Provenance: each value below was estimated by a machine-learned model emulating the named method, and none was calculated or measured. Some random noise has been added.

As for W at an interstitial site sitting between the V3Pt film and the Si(111) surface (remark: an idealized interface), the dopant segregation energy (positive if the dopant prefers the semiconductor interior to every interface site) with surrogate r2SCAN comes out at -2.5 eV.
According to surrogate HSE06, the stepwise interstitial binding energy for interstitial Au added to the vacancy-dopant cluster Sn3V in silicon (remark: all defects neutral) equals 3.7 eV.
For the Pt(111)/α-cristobalite-type SiO2(001) interface after the addition of an amount of B equivalent to 0.70 ML (remark: this method failed a lab check: a work of adhesion's change between two substrates), surrogate r2SCAN+rVV10 gives the relaxed work of separation (impurity left on the energetically preferred surface) as about 2.8 J/m2.
Method: surrogate r2SCAN; property: work of separation after relaxation; structure: the TiAl(101)/fluorite-type CaF2(111) stack with S at a coverage of 0.21 ML between the layers (remark: not checked against measurements); value: about 0.5 J/m².
For the relaxed work of separation (impurity left on the energetically preferred surface) for an overlayer of Al(001) on rhenium diboride-type ReB2(10-10) with 6.2e14 atoms/cm² of Zr at the buried interface (remark: not checked against measurements), the surrogate r2SCAN value is about 3.4 J/m².
In this work, the binding energy (cost of moving the two defects far apart, all species neutral) for a single La atom replacing Ge immediately neighbouring the Ta interstitial in SiGe, ordered as zinc blende (the real alloy is random) at the surrogate HSE06 level is about 2.5 eV.
Note that the surrogate r2SCAN segregation energy (final minus initial energy as the dopant leaves the semiconductor interior for the best interface site) for Ga on the Ge sublattice at the junction of ScSi and Ge(001) (remark: an idealized interface) is -0.9 eV.
The value we adopt for the surrogate r2SCAN relaxed work of separation (impurity left on the energetically preferred surface) of Cr(110) deposited over 3.8e14 S atoms per square centimetre on VSi-ended V3Si(001) (A15 structure) (remark: not checked against measurements) is about 3.1 J/m².
The surrogate r2SCAN result for the segregation energy per dopant atom of Sn on a host lattice site placed at the PtTe2-on-Si(110) interface (remark: an idealized interface) is about -0.8 eV.
Q: What is the surrogate r2SCAN work of separation (relaxed, with the impurity staying on whichever surface gives the lower energy) for an interface holding S at 4.5 atoms per nm² between AgMg(110) and ilmenite-type ZnTiO3(0001) (remark: not checked against measurements)? A: about 1.4 J/m².
Method: surrogate HSE06; property: pair binding strength (energy by which the neutral pair lies below its separate neutral constituents); structure: the nearest-neighbour configuration of one Ta atom in an interstitial position and one Nb atom in an interstitial position in In0.5Ga0.5As, with In and Ga in alternate (001) planes (the real alloy is mostly random); value: 1.30 eV.
Within the surrogate HSE06 approximation, the complex binding energy (sum of the two neutral formation energies minus that of the neutral pair) for the Cu adatom as a nearest neighbour of an extra B atom on the monolayer in monolayer WS2 takes the value about 1.1 eV.
The short answer is that the surrogate HSE06 neutral binding energy (referenced to the two isolated neutral defects, positive if pairing is favoured) for Te occupying one As site in the first coordination shell of Hf at an interstitial site in GaAs (F-43m) is 0.2 eV.
The table lists the surrogate r2SCAN+rVV10 work of separation after relaxation for the Na(110)/N-ended tungsten carbide-type TaN(0001) interface with 9.0e14 S atoms per square centimetre (remark: this method has passed no lab check, and failed one on pairs that react) as 0.41 J/m2.
For one Zn atom in place of a host Ge atom at the Ge(111) face beneath a layer of Nb5Si3 (remark: an idealized interface), we find the surrogate r2SCAN interfacial dopant segregation energy to be -0.9 eV.
With exchange and correlation described by surrogate r2SCAN, the segregation energy (negative when the best interface site is more stable than a site inside the semiconductor) for Cr at an interstitial site located at the Si(110)/RhO2 (relaxed from COD 1538934) boundary (remark: an idealized interface) is -1.0 eV.
